Estimates, from a fitted model

# ML-estimated volume per atom [Å³/atom]; ML-estimated melting point [K]; ML-estimated Debye temperature [K]; ML-estimated heat of formation [eV per atom]
rubidium iron fluoride Rb7Fe4F15: 16.93, 1058, 294, -2.80
Sn(SO3)2 (stannic sulfite): 14.91, 608, 241, -1.43
K2Ba2TiBi10O20: 17.40, 1160, 223, -1.71
Si3DySn2H5O13: 11.13, 1133, 429, -2.27
Ag2ZnH8S2O12: 10.29, 608, 297, -1.20
NbZnSi9: 16.84, 1339, 549, -0.11
Ca2CeIrO6: 12.82, 1833, 387, -2.73
Ba2.94Sr0.06BPO3: 22.1, 1720, 271, -2.52
Sr2PtO3: 15.16, 2066, 381, -2.33
terbium nitride Tb5N3: 18.80, 2214, 314, -1.46
Na2Cu2V2O7F2: 11.99, 1122, 414, -2.12
SrEu2Sn2H3O9: 12.09, 1473, 389, -2.38
CuH7CB4F5: 9.74, 428, 309, -1.12
lanthanum indium sulfide LaIn3S4: 24.3, 1237, 234, -1.16
EuSi6N9: 11.25, 2196, 715, -1.33
Na2CaTe2O8: 12.90, 1370, 435, -1.86